Surrogate-model predictions

Calculations on a single P atom replacing O in the first coordination shell of an interstitial N atom in monoclinic HfO2 (space group P21/c) with estimated HSE06 yield a binding energy of the complex formed via P_O(-1) + N_i(-1) → P_O–N_i(-2) of 0.26 eV.

With ML-estimated HSE06, we obtain for the Li_i-O_i complex in 4H-SiC (space group P63mc) a binding energy (positive if they attract) (between neutral defects) of 1.06 eV.